formula & theory & remark & valence band step from the substrate to the film [eV] \\
\hline
CaMgC2O6(10-14) (R-3)/ScPdSb(110) (F-43m) & ML-r²SCAN+rVV10 with HSE06 band edges & - & -4.99 \\
LaCuOS(102) (P4/nmm)/SiO2(10-10) (P3_221) & ML-r²SCAN+rVV10 with HSE06 band edges & - & 3.81 \\
MoO3(100) (Pnma)/YAlO3(100) (Pnma), fit 2 & ML-r²SCAN+rVV10 with HSE06 band edges & - & -1.45 \\
MoTe2(0001) (P6_3/mmc)/ZnP2(001) (P4_32_12) & ML-r²SCAN+rVV10 with HSE06 band edges & - & 0.00 \\
Fm-3m CaF2(111) on P63mc ZnS(10-10) [4H polytype] & ML-r²SCAN+rVV10 with HSE06 band edges & - & -3.89 \\
Fm-3m Rb2O(111) on P-31m InSiTe3(0001) & ML-r²SCAN+rVV10 with HSE06 band edges & - & 0.15 \\
Cmc21 Ca3Ti2O7(100) on I4/mmm Nd2GeO4(001) & ML-r²SCAN+rVV10 with HSE06 band edges & 4f levels left out & -2.56 \\
Pnma CaZrO3(001) on Fd-3m La2Hf2O7(110) & ML-r²SCAN+rVV10 with HSE06 band edges & - & -0.32 \\